CaS3O10 [P21/c], at a temperature of 300 K by ML-r²SCAN+U => lattice thermal conductivity κl in the absence of isotopic disorder 1.0 W/(m K)
Al2SiTe [I-42d] by ML-r²SCAN+rVV10 => direction-averaged phonon thermal conductivity of the isotopically pure crystal at room temperature from the Boltzmann transport equation with r2SCAN 17 W/(m K)
Sc14Ge2S7O17 [P2], temperature: 300 by ML-r²SCAN+rVV10 => direction-averaged phonon thermal conductivity of the isotopically pure crystal at room temperature from the Boltzmann transport equation with r2SCAN 4 W/(m K)
La3GaCrS7 [P63] by ML-r2SCAN => direction-averaged phonon thermal conductivity of the isotopically pure crystal at room temperature from the Boltzmann transport equation with r2SCAN 1.3 W/(m K)